Rough figures, taken from calculations and perturbed at random

monoclinic HfO2, substitutional Ta on the Hf sublattice beside In at a Hf site; approximate HSE06; neutral-state association energy 3.98 eV
alpha-Al2O3 [R-3c], one Zn atom in place of a host Al atom and a vacant Al site on neighbouring sites; approximate HSE06 (remark: Zn_Al–v_Al can rearrange into a lower defect); -2/-3 ionization level above the VBM 1.55 eV